Estimated by a model fitted to DFT

We ran estimated r²SCAN+rVV10 on HoN(100) on Mg2PN3(100) and found that its ideal work of separation is 1 J/m^2.
We ran estimated r²SCAN+rVV10 on Cmcm NbB(001) on Cmce LaOS(201) (remark: this method failed a lab check: work of separation) and found that its ideal work of separation is 2.02 J/m^2.
We ran estimated r²SCAN+rVV10 on Na(100) on InAs(110) (remark: this method failed a lab check: work of separation) and found that its ideal work of separation is 1 J/m^2.
We ran estimated r²SCAN+rVV10 on TiSi(210) on ferroelectric orthorhombic ZrO2(100) (remark: this method failed a lab check: work of separation) and found that its ideal work of separation is 1.91 J/m^2.
When TiTc(100) on LuS(100) is calculated with estimated r²SCAN+rVV10, the ideal work of separation is 2.57 J/m^2.
When GaAsO4(0001) on AlF3(10-11) is calculated with estimated r²SCAN+rVV10, the ideal work of separation is 1.57 J/m^2.
We ran estimated r²SCAN+rVV10 on Im-3m Fe(110) on I4/m Ga2Te5(100) (remark: this method failed a lab check: work of separation) and found that its ideal work of separation is 1.75 J/m^2.
When PaIr3(100) on SrHBr(001) is calculated with estimated r²SCAN+rVV10 (remark: this method failed a lab check: work of separation), the ideal work of separation is 0.9 J/m^2.
We ran estimated r²SCAN+rVV10 on Hf3Al3C5(0001) on Nb3Se4(11-20) and found that its ideal work of separation is 1.39 J/m^2.
When P63/mmc Ru2B3(10-11) on Pa-3 PdAs2(100) is calculated with estimated r²SCAN+rVV10, the ideal work of separation is 2.43 J/m^2.
We ran estimated r²SCAN+rVV10 on Cu(001) on IrO2(100) (remark: this method has passed no lab check, and failed one on pairs that react) and found that its ideal work of separation is 2.64 J/m^2.
When PdHg(101) on LaAsTe(001) is calculated with estimated r²SCAN+rVV10 (remark: this method failed a lab check: work of separation), the ideal work of separation is 1.16 J/m^2.